Surrogate-model predictions for known or invented materials:

Within ML-r²SCAN, Cu and Se on each other's sites in Cu2Se (P4/nmm) (charge: 0) is found to have a defect formation energy E_form of a closely spaced antisite pair of 2.42 eV.
A pair of Cd_Pt and Pt_Cd antisite defects in Cd3P2Pt6O17 (Imm2) (charge: 0) was studied in ML-r²SCAN, where its defect formation energy E_form of a closely spaced antisite pair equals 1.34 eV.
Gd and La on each other's sites in Gd11La5O24 (C2) (charge: 0) was studied in ML-r²SCAN, where its defect formation energy E_form of a closely spaced antisite pair equals -0.09 eV.
Within ML-r²SCAN, Bi and Pd on each other's sites in Pd9Bi2Sb (P4/mmm) (charge: 0) is found to have a defect formation energy E_form of a closely spaced antisite pair of 1.29 eV.
A pair of Hg_Ca and Ca_Hg antisite defects in Hg4ScCa8Sr3 (P42/n) (charge: 0) was studied in ML-r²SCAN, where its defect formation energy E_form of a closely spaced antisite pair equals 0.90 eV.
A pair of Ga_Cu and Cu_Ga antisite defects in Ga2Cu2La (P31m) (charge: 0) was studied in ML-r²SCAN, where its defect formation energy E_form of a closely spaced antisite pair equals 0.26 eV.
Within ML-r²SCAN, a pair of Cu_Ge and Ge_Cu antisite defects in CuSr2GeSi2 (Pmm2) (charge: 0) is found to have a defect formation energy E_form of a closely spaced antisite pair of 0.41 eV.
A pair of Ag_Nb and Nb_Ag antisite defects in Ag3Nb4B2 (P4/mmm) (charge: 0) was studied in ML-r²SCAN, where its defect formation energy E_form of a closely spaced antisite pair equals 2.12 eV.
Within ML-r²SCAN, a pair of B_Ir and Ir_B antisite defects in Ir2SnB2 (Fddd) (charge: 0) is found to have a defect formation energy E_form of a closely spaced antisite pair of 2.91 eV.
Within ML-r²SCAN, a pair of Ru_In and In_Ru antisite defects in InRuSc4 (C2/c) (charge: 0) is found to have a defect formation energy E_form of a closely spaced antisite pair of 1.07 eV.
A pair of Ge_Zr and Zr_Ge antisite defects in GeZrO4 (P-1) (charge: 0) was studied in ML-r²SCAN, where its defect formation energy E_form of a closely spaced antisite pair equals 1.89 eV.
Within ML-r²SCAN, a pair of Ni_Pt and Pt_Ni antisite defects in PtNi3P4 (P21/m) (charge: 0) is found to have a defect formation energy E_form of a closely spaced antisite pair of 0.21 eV.
A pair of Ni_Te and Te_Ni antisite defects in NiY2Te (R3m) (charge: 0) was studied in ML-r²SCAN, where its defect formation energy E_form of a closely spaced antisite pair equals 1.92 eV.
A pair of Tl_Sc and Sc_Tl antisite defects in SnTl2Sc (Fm-3m) (charge: 0) was studied in ML-r²SCAN, where its defect formation energy E_form of a closely spaced antisite pair equals 0.90 eV.
Within ML-r²SCAN, a pair of Si_Zr and Zr_Si antisite defects in NiZr3Si2 (Pnma) (charge: 0) is found to have a defect formation energy E_form of a closely spaced antisite pair of 4.06 eV.
Within ML-r²SCAN, Cr and Si on each other's sites in CrSi (Pm-3m) (charge: 0) is found to have a defect formation energy E_form of a closely spaced antisite pair of 1.50 eV.
Th and Te on each other's sites in Tl2ThTe3 (C2/m) (charge: 0) was studied in ML-r²SCAN+rVV10, where its defect formation energy E_form of a closely spaced antisite pair equals 5.84 eV.
A pair of Mg_Nb and Nb_Mg antisite defects in columbite-type magnesium niobate (charge: 0) was studied in ML-r²SCAN, where its defect formation energy E_form of a closely spaced antisite pair equals 1.39 eV.
Within ML-r²SCAN+rVV10, Cr and Ag on each other's sites in AgCrSe2 (R-3m) (charge: 0) is found to have a defect formation energy E_form of a closely spaced antisite pair of 2.06 eV.
Within ML-r²SCAN, a pair of Y_S and S_Y antisite defects in Y6CSe2S3 (C2/m) (charge: 0) is found to have a defect formation energy E_form of a closely spaced antisite pair of 7.52 eV.
A pair of Ga_Mg and Mg_Ga antisite defects in Ag3GaMg3B2Se9 (P1) (charge: 0) was studied in ML-r²SCAN+rVV10, where its defect formation energy E_form of a closely spaced antisite pair equals 0.33 eV.
Within ML-r²SCAN+rVV10, As and Se on each other's sites in Sr4As2Se (Fd-3m) (charge: 0) is found to have a defect formation energy E_form of a closely spaced antisite pair of 0.55 eV.
Within ML-r²SCAN, a pair of Cd_Mg and Mg_Cd antisite defects in CdMgSi2As4 (P1) (charge: 0) is found to have a defect formation energy E_form of a closely spaced antisite pair of -0.03 eV.
A pair of Cu_Y and Y_Cu antisite defects in CuY (Pmma) (charge: 0) was studied in ML-r²SCAN, where its defect formation energy E_form of a closely spaced antisite pair equals 2.61 eV.